Estimates for ideal, clean interfaces

Compound & Theory & Remark & Work of separation W$_{sep}$ [J m⁻²] \\
\hline
Si (110) (Fd$\bar{3}$m) deposited on Sb$_{2}$Te$_{3}$ (0001) (R$\bar{3}$m) & ML-r2SCAN+rVV10 & - & 0.74 \\
R-3m Sb(0001) on F-43m ZnS(111)B & ML-r2SCAN+rVV10 & this method failed a lab check: work of separation & 0.42 \\
Ti(0001) on BeAl2O4(100) (olivine structure) & ML-r2SCAN+rVV10 & this method failed a lab check: a work of adhesion's change between two substrates & 2.39 \\
TiN(001) on TiAl-ended Ti3AlC(111) (antiperovskite structure) & ML-r2SCAN+rVV10 & this method has passed no lab check, and failed one on pairs that react & 2.69 \\
Ba$_{2}$PCl (01$\bar{1}$2) (R$\bar{3}$m) deposited on Li$_{2}$Te (111) (Fm$\bar{3}$m) & ML-r2SCAN+rVV10 & - & 0.73 \\
Ga$_{4}$GeO$_{8}$ (001) (C2/m) deposited on PdF$_{4}$ (110) (Fdd2) & ML-r2SCAN+rVV10 & - & 0.93 \\
V$_{3}$B$_{2}$ (201) (P4/mbm) deposited on SrCN$_{2}$ (01$\bar{1}$2) (R$\bar{3}$m) & ML-r2SCAN+rVV10 & this method failed a lab check: work of separation & 1.26 \\
Fe (110) (Im$\bar{3}$m) deposited on Pd$_{3}$Sn (110) (Pm$\bar{3}$m) & ML-r2SCAN+rVV10 & - & 3.72 \\
Cs (100) (Im$\bar{3}$m) deposited on NaMgAs (101) (P4/nmm) & ML-r2SCAN+rVV10 & this method failed a lab check: work of separation & 0.31 \\
NbPd$_{3}$ (101) (I4/mmm) deposited on Mo$_{2}$N (100) (I4$_{1}$/amd) & ML-r2SCAN+rVV10 & - & 4.09 \\
TiO$_{2}$ (101) (I4$_{1}$/amd) deposited on Cu$_{2}$GeS$_{3}$ (010) (Cc) & ML-r2SCAN+rVV10 & - & 0.96 \\
TaN (10$\bar{1}$0) (P$\bar{6}$m2) deposited on PdF$_{4}$ (010) (Fdd2) & ML-r2SCAN+rVV10 & this method failed a lab check: work of separation & 4.15 \\
SiC$_{2}$N$_{4}$ (100) (Pn$\bar{3}$m) deposited on Rb$_{2}$S (111) (Fm$\bar{3}$m) & ML-r2SCAN+rVV10 & - & 0.62 \\
Fd-3m ScNi2(111) on F-43m CuI(110) & ML-r2SCAN+rVV10 & this method failed a lab check: work of separation & 1.8 \\
Pnma ThSe2(001) on I4/mmm Cs2HgO2(101) & ML-r2SCAN+rVV10 & - & 1.34 \\
P63/mmc Mo2GaC(0001) on R-3 CaSnO3(0001) & ML-r2SCAN+rVV10 & this method failed a lab check: work of separation & 1.8 \\